## PbReO2F4 in P-421m
ML-r2SCAN+rVV10 shifted to the HSE06 gap results
index of refraction n for 589 nm light: 1.91

## C6H4ClNO2Pb in C2/c
ML-r2SCAN+rVV10 shifted to the HSE06 gap results
index of refraction n for 589 nm light: 1.95

## ScRuNOF6 in Imm2
ML-r2SCAN shifted to the HSE06 gap results
index of refraction n for 589 nm light: 1.70

## SrCaAl2O5 in Pbca
ML-r2SCAN shifted to the HSE06 gap results
index of refraction n for 589 nm light: 1.73

## Li2MgW2O8 in P-1
ML-r2SCAN+U shifted to the HSE06 gap results
index of refraction n for 589 nm light: 2.08

## C11H21AuCl4O2 in Cmc21
ML-r2SCAN+rVV10 shifted to the HSE06 gap results
index of refraction n for 589 nm light: 1.81

## NaTl2OsCl5 in Immm
ML-r2SCAN+U+rVV10 shifted to the HSE06 gap results
index of refraction n for 589 nm light: 2.16

## N in R-3c
ML-r2SCAN+rVV10 shifted to the HSE06 gap results
index of refraction n for 589 nm light: 1.42